1. Ga3As2S [Immm]: ML-r²SCAN vibrational Helmholtz free energy at 50 K 27 meV per atom
2. glassy Zr0.75Ti0.22P0.03O2.015: ML-r²SCAN+rVV10 (remark: a learned potential made the glass) mean bond length ⟨d⟩ 2.09 angstrom
3. Au8Sn2Bi [C2/m]: ML-r²SCAN root mean square (RMS) electron velocity on the Fermi surface 8 ×10⁵ m/s
4. Mg10Si3Ge2S20 [P-1]: ML-r²SCAN+rVV10 shifted to the HSE06 gap estimated E_onset − Eg 0.31 eV
5. Ba2Mg3Sn4 [C2/m]: ML-r²SCAN (remark: probably metallic, and in good metals electrons carry most of the heat) κ_min 0.47 W m⁻¹ K⁻¹
6. GdSc3NbC4N [Cm]: ML-r²SCAN interband ε2 averaged over 800–2500 nm 18
7. K3Cr3P6Se14S7 [P-1]: ML-r²SCAN energy distance to the next-lowest conduction band with the same spin orientation 0.0 eV
8. Y5TaIn4 [P4/mmm]: ML-r²SCAN Re(ε) at 633 nm 1